Estimates for ideal, clean interfaces

## Fm-3m Ag (100) on P4/mmm CoPt (101)
surrogate r2SCAN+rVV10 results
ideal work of separation (W$_{sep}$): 2.7 J/m^2